# Approximate values from a learned model (not calculations)

| crystal | method | remark | estimated Tauc gap energy ET [eV] |
|---|---|---|---|
| a-Ge0.46Se0.34Sb0.2 | ML-r2SCAN with HSE06's shift | a learned potential made the glass; this method failed a lab check | 0.5 |